Estimated by a model fitted to DFT

Calculations on one Al atom in place of a host B atom directly beside a single B vacancy in cubic BAs (space group F-43m) with ML-HSE06 (remark: shallow levels aren't counted) yield a -1/-2 level relative to the VBM of 1.18 eV. With ML-estimated HSE06, we obtain for Ga replacing a La atom next to Ni on the Al site in rhombohedral perovskite LaAlO3 (remark: shallow levels aren't counted) a +1/0 ionization level above the VBM of 1.03 eV.